Surrogate-model predictions

estimated r²SCAN predicts that interstitial Ag diffusion in zinc-blende BAs (F-43m, No. 216) (neutral charge state) has a migration barrier of 1.04 eV.
surrogate HSE predicts that the Sn–Be complex (Sn_Si–Be_Si) in 4H-SiC (P6_3mc, No. 186) has a pairing energy (energy cost of separating the pair) for Fermi energy at mid-gap of 0.07 eV.
ML-predicted HSE gives the Sn–Br complex (Sn_La–Br_O) in hexagonal La2O3 a pairing energy (energy cost of separating the pair) for Br_O[−] + Sn_La[3−] → (Br_O-Sn_La)[4−] of 0.89 eV.
ML-predicted HSE gives the Zn–Sb complex (Zn_Si–Sb_Si) in Si-I a pairing energy (energy cost of separating the pair) for Sb_Si[+] + Zn_Si[2−] → (Sb_Si-Zn_Si)[−] of 1.2 eV.